Surrogate-model predictions for known or invented materials.

Within ML-G0W0 with spin-orbit coupling, Ca1 Cd1 P2 Zn1 [No. 38] is found to have an estimated electronic band gap of 1.56 eV.

Within ML-r2SCAN meta-GGA, MgTi2Ni2 [P4/mbm] is found to have an incompressibility of 133 GPa.

4H-SiC covered by a-Sn0.8Ga0.2O1.38N0.35 was studied in ML-r2SCAN with hybrid band edges (remark: a learned potential made the glass; this method failed a lab check), where its electron tunneling barrier equals -1.65 eV.

Within ML-r2SCAN meta-GGA, a (310) slab of Ce3 N1 Tb2 [No. 213] is found to have a γ_surf of 1.03 J/m2.